ZnAl₂GeAs₄ [No. 2], (1 1 0) surface plane
functional: ML-r2SCAN+rVV10
IP: 5.3 eV

SrLi₁₄Ge₇S₂₄ [No. 36], (0 2 1) surface plane
functional: ML-r²SCAN
IP: 5.4 eV

LuNbO4 [P21/c], (113) surface
functional: ML-r2SCAN+U
IP: 7.3 eV

K6ScGaSb4 [P-4m2], (110) surface
functional: ML-r2SCAN+rVV10
IP: 2.8 eV

Zn2As2O7 [P-1], (010) surface
functional: ML-r²SCAN
IP: 7.9 eV

barium ditelluride [No. 58], (1 0 1) surface plane
functional: ML-r²SCAN
IP: 4.4 eV

Sr3PbSe3S [Pm-3m], (111) surface
functional: ML-r2SCAN+rVV10
IP: 4.3 eV

LiZn₄Sc₃W₈O₃₂ [No. 2], (0 1 0) surface plane
functional: ML-r²SCAN
IP: 4.8 eV

CsYMgSe₃ [No. 63], (0 0 1) surface plane
functional: ML-r2SCAN+rVV10
IP: 4.9 eV

lithium tantalate [No. 161], (011̄2) surface plane
functional: ML-r²SCAN
IP: 7.1 eV

Sr₂Al₂Se₅ [No. 61], (1 0 0) surface plane
functional: ML-r²SCAN
IP: 5.2 eV

CsScS2 [R-3m], (10-14) surface
functional: ML-r²SCAN
IP: 4.3 eV

NiSn₂F₆ [No. 147], (0001) surface plane
functional: ML-r2SCAN+U
IP: 6.1 eV

GaSiAsSe [C2/m], (10-1) surface
functional: ML-r2SCAN+rVV10
IP: 5.4 eV

RbZnH2 [P4/mbm], (221) surface
functional: ML-r2SCAN+rVV10
IP: 3.4 eV

RbCeTeS [No. 160], (112̄0) surface plane
functional: ML-r²SCAN
IP: 3.2 eV

CuAu2Al3O6 [C2/m], (13-1) surface
functional: ML-r²SCAN
IP: 5.0 eV

Ti₂Bi₄SeO₁₂ [No. 4], (1 0 1) surface plane
functional: ML-r²SCAN
IP: 6.0 eV

MgSnAs₂ [No. 122], (1 1 2) surface plane
functional: ML-r2SCAN+rVV10
IP: 5.3 eV

Rb₄BeP₂ [No. 166], (101̄1) surface plane
functional: ML-r²SCAN
IP: 2.1 eV

SiO2 [P42/mnm], (301) surface
functional: ML-r²SCAN
IP: 8.2 eV

Ag₂HgIn₂S₅ [No. 122], (1 1 0) surface plane
functional: ML-r²SCAN
IP: 6.0 eV

NaLiS [No. 129], (0 0 1) surface plane
functional: ML-r2SCAN+rVV10
IP: 3.8 eV

tungsten(VI) oxide [No. 26], (2 1 0) surface plane
functional: ML-r²SCAN
IP: 8.3 eV

K₄MgCl₆ [No. 167], (112̄0) surface plane
functional: ML-r2SCAN+U+rVV10
IP: 6.4 eV

K₂CuAs [No. 63], (1 0 0) surface plane
functional: ML-r²SCAN
IP: 1.5 eV

C13H9AgN4O3 [Cc], (010) surface
functional: ML-r2SCAN+rVV10
IP: 5.3 eV

SrSmAlSiO₆ [No. 129], (1 1 1) surface plane
functional: ML-r²SCAN
remark: 4f levels left out
IP: 5.9 eV

CaSiAs₂ [No. 122], (1 1 0) surface plane
functional: ML-r2SCAN+rVV10
IP: 4.5 eV

CsZn₄P₃ [No. 166], (101̄4) surface plane
functional: ML-r²SCAN
IP: 3.4 eV

Rb4Te3N9 [C2], (10-1) surface
functional: ML-r²SCAN
IP: 4.1 eV

niobium oxide arsenate [No. 84], (0 0 1) surface plane
functional: ML-r²SCAN
IP: 9.0 eV